Estimates from a network trained on simulations (not simulated directly):

rhombohedral Y$_{2}$C(0001) on a cubic K$_{2}$SnCl$_{6}$(111) substrate by ML-r²SCAN+rVV10 with HSE06 band edges (remark: this method failed a lab check) → n-type Schottky barrier height -0.39 eV